| Formula | Symmetry | Case | Method | Remark | Result |
|---|---|---|---|---|---|
| NaCl(001) with a Zn(0001) overlayer | - | - | ML-r2SCAN+rVV10 with HSE06 band edges | - | electron barrier 3.07 eV |
| strontium cadmium oxide (SrCd3O8) | P-1 | - | ML-PBEsol+U | - | electronic permittivity 4.35 |
| C5H9N9 | P21/m | - | ML-r2SCAN+rVV10 | without LO-TO splitting | top optical phonon 3520 cm-1 |
| MgZn2Al4 | I4/mmm | - | ML-r²SCAN | - | bulk modulus 76 GPa |
| C15H19NO3S | P-1 | (011) surface, from the bulk band edges | ML-HSE | - | ionization energy 6.01 eV |
| strontium copper oxide (Sr4CuO5) | C2/m | - | ML-r²SCAN | - | shear modulus 54 GPa |
| Co9Al7 | Pm-3m | - | ML-r²SCAN | - | predicted band gap 0.00 eV |
| 1L Bi2Se3/Sn(100) interface | - | - | ML-r2SCAN+rVV10 with HSE06 band edges | this method failed a lab check | electron barrier -0.78 eV |
| yttrium gallium nitride (YGa3N4) | Cm | yttrium vacancy (V_Y) | ML-r2SCAN with HSE06 band edges | further charges may be stable | transition level above valence band (0/-1) 1.92 eV |
| ZrFe2SiB | I4mm | - | ML-r²SCAN | - | bulk modulus 176 GPa |
| Cs3Sb3O8 | P-3m1 | (20-21) surface, from the bulk band edges | ML-r2SCAN+rVV10 | - | ionization energy 4.51 eV |
| calcium cadmium manganese oxide (CaCdMnO3) | Cmcm | at a temperature of 300 K | ML-r²SCAN | - | isotopically pure lattice thermal conductivity 6.0 W/(m K) |
| amorphous Sb18Ga11Se71 | - | - | ML-HSE | a learned potential made the glass | predicted gap without tail states 1.55 eV |
| AgFeSi2O6 | C2/c | - | ML-r2SCAN+U | - | bulk modulus 134 GPa |
| GaTeS | P21/c | (010) surface, from the bulk band edges | ML-HSE | - | ionization energy 5.21 eV |
| thulium zirconium manganese boride (TmZr2Mn3B) | I-4 | - | ML-r²SCAN | - | plasma frequency 1.45 eV |